Predictions of a model fitted to DFT for possibly hypothetical materials (not simulated directly):

ordered Zn0.5Hg0.5SiAs2 (No. 82) by ML-r2SCAN → hole eff. mass 0.34 m_0
Au2ZnSiTe2Se2 (C2), carriers: holes by ML-HSE06 with spin-orbit coupling where it matters, averaged at 300 K, over all directions → average effective mass of holes with the HSE06 hybrid functional 0.49 m_0
LiTlZnSe2 (lithium thallium zinc selenide) (No. 156) by ML-r2SCAN → hole eff. mass 0.56 m_0
Tl2LaAcSe4 (thallium lanthanum actinium selenide) (No. 29) by ML-r2SCAN+rVV10 → hole eff. mass 0.45 m_0